Formula, Symmetry, Theory, Predicted Eg^dir (with SOC) [eV]
SnZn₄Ba₆F₂₂, "P4/m, no. 83", ML-DFT-HSE06, 5.81
Eu2Sc3In3PbCl18, Imm2, ML-DFT-HSE06, 2.56
Ba₄SbPO, "I4mm, no. 107", ML-DFT-HSE06, 1.05
La₂I₅Br, "Pm, no. 6", ML-DFT-HSE06, 3.09